Formula, Space group, Case, Method, Remark, Result
hexagonal zinc monosulfide, P63mc, Li interstitial, "an ML model of the study of a defect (r²SCAN, against HSE06's band edges)", further charges may be stable, "defect's formation energy in mid-gap, under the growth that favours it 0.37 eV"
Ag(111) on Mo-ended MoC(0001) (tungsten carbide structure), -, -, ML-r²SCAN+rVV10, this method failed a lab check, work of separation 2.97 J/m²
tetragonal Cs2Cd3Te4, P42/mnm, -, ML-HSE06 hybrid DFT, -, predicted band gap 2.21 eV
trigonal Zn2Ti3Ta2N4, P-3m1, -, ML-r2SCAN meta-GGA, -, shear modulus 104 GPa